Machine-learning estimates, not calculations

Calculations on an Y3Ge4(001) [Cmcm]/SrRuO3(100) [Pnma] stack with estimated r²SCAN+rVV10 yield a work of separation of 2.6 J/m².

With estimated r²SCAN+rVV10, we obtain for the Ag(111)/CoSi2(110) interface (remark: this method has passed no lab check, and failed one on pairs that react) a work of separation of 2.3 J/m².

Calculations on a CuS(0001) [P63/mmc]/VB(111) [Cmcm] stack with estimated r²SCAN+rVV10 yield a work of separation of 2.4 J/m².

With estimated r²SCAN+rVV10, we obtain for a CoSn2(100) [I4/mcm]/AlB2(0001) [P6/mmm] stack a work of separation of 1.4 J/m².

Calculations on the CuZn(110)/BaO(110) interface with estimated r²SCAN+rVV10 (remark: this method failed a lab check: a work of adhesion's change between two substrates) yield a work of separation of 1.4 J/m².

Calculations on an Ir3Si(101) [I4/mcm]/PbTiO3(100) [P4mm] stack with estimated r²SCAN+rVV10 (remark: this method failed a lab check: work of separation) yield a work of separation of 1.8 J/m².

With estimated r²SCAN+rVV10, we obtain for a Co2FeAl(111) [Fm-3m]/Co2MnSi(111) [Fm-3m] stack a work of separation of 6.4 J/m².

With estimated r²SCAN+rVV10, we obtain for a Pd3B(001) [Pnma]/K2Pt(110) [Fm-3m] stack (remark: this method failed a lab check: work of separation) a work of separation of 1.7 J/m².

With estimated r²SCAN+rVV10, we obtain for P4/mmm TiAl(110) on Fdd2 Sr3P4(110) (remark: this method failed a lab check: work of separation) a work of separation of 1.4 J/m².

With estimated r²SCAN+rVV10, we obtain for an Ag(110) [Fm-3m]/Na(110) [Im-3m] stack a work of separation of 1.2 J/m².

With estimated r²SCAN+rVV10, we obtain for Pm-3m Ti3AlN(111) on P21/m HfTe3(001) a work of separation of 1.7 J/m².

With estimated r²SCAN+rVV10, we obtain for a HfSe2(0001) [P-3m1]/RbN3(001) [I4/mcm] stack a work of separation of 0.2 J/m².

Calculations on a Cu2SnTe3(010) [Imm2]/CuAl2(211) [I4/mcm] stack with estimated r²SCAN+rVV10 yield a work of separation of 1.1 J/m².

Calculations on a ScB12(110) [Fm-3m]/In2O3(110) [Ia-3] stack with estimated r²SCAN+rVV10 (remark: this method failed a lab check: work of separation) yield a work of separation of 3.2 J/m².

Calculations on Pm-3m TaIr3(110) on I4/mcm Ir3Si(110) with estimated r²SCAN+rVV10 yield a work of separation of 5.6 J/m².

With estimated r²SCAN+rVV10, we obtain for a PdGa(110) [P213]/Bi12SiO20(110) [I23] stack (remark: this method failed a lab check: work of separation) a work of separation of 1.3 J/m².